Properties predicted by machine learning for real and hypothetical materials (not simulated directly).

[ML-r2SCAN+rVV10] C10H14N8O2 in P-1, no. 2: modulus of rigidity (G) = 7.6 GPa
[ML-RPBE] Pt20Sb7 in R-3, (01-12) surface: E_ads of OOH (RPBE) = 3.87 eV
[ML-DD-RSH-CAM] MgSnAs2 in I-42d, Co on Sn's site (remark: further charges may be stable): (0/+1) level relative to the valence band maximum = 0.04 eV
[ML-r2SCAN with hybrid band edges] amorphous Ta0.6Pr0.4O2.1 on Ge (remark: a learned potential made the glass; this method failed a lab check; 4f levels left out): ΔE_c (Ta0.6Pr0.4O2.1 relative to Ge) = 2.31 eV
[ML-HSE06] Be4SeS3 in R3m, no. 160, v_Be defect (remark: further charges may be stable): (−1/0) level relative to the valence band maximum = 0.68 eV
[ML-r²SCAN] Mn5Ti6N10 in P3m1, no. 156: estimated electronic band gap = 0.00 eV
[ML-r2SCAN with HSE06 band edges] LaSn3 on 4H-SiC(000-1) (remark: this method failed a lab check): Schottky barrier Φ_n = 2.49 eV
[ML-r²SCAN] RhZnNa2F7 in Imma, no. 74: estimated electronic band gap = 2.05 eV
[ML-r2SCAN with HSE06 band edges] Zn8TeSe7 in F-43m, I on Se's site (remark: further charges may be stable): (−1/0) level relative to the valence band maximum = 2.41 eV
[ML-r²SCAN] Cu2LaGe2 in I4/mmm, no. 139, v_Cu^0 defect, copper-rich environment: formation energy = 0.82 eV
[ML-HSE06] C11H9NCl2O2 in P-1, no. 2: estimated electronic band gap = 3.67 eV
[ML-r2SCAN+rVV10] Ag(100) contact to 1L-PdSe2: ideal work of separation (unrelaxed) = 1.00 J m⁻²
[ML-r2SCAN with HSE06 band edges] Pt2Ge on AlGaN2(0001) (remark: this method failed a lab check): Schottky barrier Φ_n = 2.15 eV
[ML-r²SCAN] IrTi3 in P63/mmc, neutral Ir vacancy, Ir-rich: formation energy = 4.25 eV
[ML-r²SCAN] Ti2HfZrCN3 in R3m: modulus of rigidity (G) = 179 GPa
[ML-DD-RSH-CAM] ZnMg2SeS2 in Cmc21, no. 36, Al_Zn defect (remark: further charges may be stable): (0/+1) level relative to the valence band maximum = 4.51 eV
[ML-r2SCAN with HSE06 band edges] monoclinic YAM, Eu_Y defect (remark: further charges may be stable): (−1/0) level relative to the valence band maximum = 4.18 eV
[ML-RPBE] lithium bromide(10-10) surface in P63mc, no. 186: RPBE adsorption energy of S = 1.18 eV
[ML-r²SCAN] Y10SbAs2P7 in Amm2: ΔH_f = -1.79 eV/atom
[ML-r²SCAN] Zn2PN3 in P63mc, neutral N vacancy, N-rich: formation energy = 3.06 eV
[ML-r²SCAN] Ba3Gd2Sb6Rh3O19 in P42/mbc, no. 135: ΔH_f = -2.05 eV/atom
[ML-r²SCAN] Ti5V4Ga in P4/mmm: estimated electronic band gap = 0.00 eV
[ML-r2SCAN+rVV10] H11Ta9Ti80 glass (ρ = 2.801 g/cm³) (remark: a learned potential made the glass): Young modulus = 139 GPa
[ML-HSE06+SOC] Zn0.875Cd0.125S0.625Te0.375/SiGe (53.125% Ge) heterostructure, coherently strained to (110)-oriented Si0.5Ge0.5 (remark: this method failed a lab check): valence band offset E_v(Zn0.875Cd0.125S0.625Te0.375) − E_v(Si0.46875Ge0.53125) = -0.65 eV